Estimated by a model fitted to DFT

L12 ThRh3(110)/TaN(10-10) (P-62m)
functional: ML-estimated r2SCAN+rVV10
work of separation per unit area: 4.45 J/m²

rhombohedral Ni3Se2(01-12)/tetragonal HfO2(100)
functional: ML-estimated r2SCAN+rVV10
remark: this method failed a lab check: work of separation
work of separation per unit area: 0.39 J/m²

hexagonal VB2(10-12)/bcc Cs(110)
functional: ML-estimated r2SCAN+rVV10
work of separation per unit area: 1.1 J/m²

CuAu(101)/ScB2(10−11) (aluminium diboride structure) stack
functional: ML-estimated r2SCAN+rVV10
remark: this method has passed no lab check, and failed one on pairs that react
interface separation energy: 2.97 J/m²

tetragonal Mo5Si3(101)/tetragonal MoO2(101)
functional: ML-estimated r2SCAN+rVV10
work of separation per unit area: 3.27 J/m²

cubic TbHg(111)/MAX-phase Ti2GaN(0001)
functional: ML-estimated r2SCAN+rVV10
work of separation per unit area: 3.1 J/m²

cubic SrTl(110)/rhombohedral Pd20Te7(01-12)
functional: ML-estimated r2SCAN+rVV10
work of separation per unit area: 2.15 J/m²

Fm-3m DyH2(110) on F-43m LiAlSi(110)
functional: ML-estimated r2SCAN+rVV10
remark: this method failed a lab check: work of separation
work of separation per unit area: 1.3 J/m²